Rough figures, taken from calculations and perturbed at random

4H-SiC, one C atom in an interstitial position and the F_i defect on neighbouring sites by approximate HSE06 (remark: the host may rearrange around C_i–F_i(0)) => energy of the 0/-1 transition above the valence band top 2.15 eV
monoclinic HfO2, Ba_Hf-V_O pair by approximate HSE06 (remark: the host may rearrange around Ba_Hf–v_O(+2); a lower state of Ba_Hf–v_O(+2) may be missing) => ε(+2/0) above the valence band maximum 0.46 eV
rutile GeO2, N on O's site next to N on O's site by approximate HSE06 => transition level above valence band (+2/0) 0.83 eV
low quartz (SiO2), O vacancy with B occupying one Si site as its nearest neighbour by approximate HSE06 => ε(0/-1) − E_V 5.21 eV
monoclinic ZrO2, F_i defect in the first coordination shell of substitutional Y on the Zr site by approximate HSE06 (remark: Y_Zr–F_i(0) can rearrange into a lower defect; the host may rearrange around Y_Zr–F_i(0); Y_Zr–F_i can rearrange into a lower defect) => 0/-2 level, VBM-referenced 1.92 eV